Estimates from a network trained on simulations for known or invented materials (not first-principles results):

Crystal  Functional  Remark  Average CN
amorphous Ga₂₁Si₂₁Sb₆Te₅₂  ML-r2SCAN+rVV10  a learned potential made the glass  3.1
amorphous Sb19Ge20As22Se39  ML-r2SCAN+rVV10  a learned potential made the glass  2.9
amorphous P₄₇Te₃₆S₁₇  ML-r2SCAN+rVV10  a learned potential made the glass  2.5
amorphous Ge₁₆Si₅Te₂₄Se₅₅  ML-r2SCAN+rVV10  a learned potential made the glass  2.4